Ca3ZnPtO6 shows an ML-estimated elastic constant C33 of around 246 GPa.